Surrogate-model predictions

Task: estimate the ML-r2SCAN+rVV10 result for the Pm-3m SmRh(100)/C2/m MgV2O6(10-1) interface (remark: this method failed a lab check: work of separation).
Answer: work of separation 2.7 J/m2

Q: What does ML-r2SCAN+rVV10 give for the Pm-3m VRh3(110)/P21/c MoO2(10-1) interface?
A: The work of separation is 2.9 J/m2.

Q: What does ML-r2SCAN+rVV10 give for the C2/m Nb2Se(100)/Pm-3m TlCl(110) interface (remark: this method failed a lab check: work of separation)?
A: The work of separation is 0.8 J/m2.

Task: estimate the ML-r2SCAN+rVV10 result for the P63/mmc Zr(10-11)/P63/mmc Tm(10-10) interface.
Answer: work of separation 2.8 J/m2

Q: What does ML-r2SCAN+rVV10 give for Al(001) on YTaO4(010) (M′-fergusonite structure) (remark: this method failed a lab check: a work of adhesion's change between two substrates)?
A: The work of separation is 0.7 J/m2.

Q: What does ML-r2SCAN+rVV10 give for the Pm-3m NdCd(110)/P21/m ZrSe3(001) interface (remark: this method failed a lab check: work of separation)?
A: The work of separation is 1.8 J/m2.

Q: What does ML-r2SCAN+rVV10 give for the C2/m Nb6C5(110)/P63/mmc C(0001) interface?
A: The work of separation is 1 J/m2.

Task: estimate the ML-r2SCAN+rVV10 result for the P63mc MoN(11-20)/P213 RhSi(111) interface.
Answer: work of separation 3.5 J/m2

Task: estimate the ML-r2SCAN+rVV10 result for the P63/mmc Pt2Si3(0001)/Pm-3n Nb3Sn(111) interface.
Answer: work of separation 4.5 J/m2

Q: What does ML-r2SCAN+rVV10 give for the Pm-3m LaMg(100)/Im-3m Cr(100) interface?
A: The work of separation is 2 J/m2.

Q: What does ML-r2SCAN+rVV10 give for the I4/mcm W5Si3(101)/Cmcm YGe(001) interface?
A: The work of separation is 2.8 J/m2.

Task: estimate the ML-r2SCAN+rVV10 result for the P63mc PbI2(0001)/I-42d CuPN2(100) interface.
Answer: work of separation 0.5 J/m2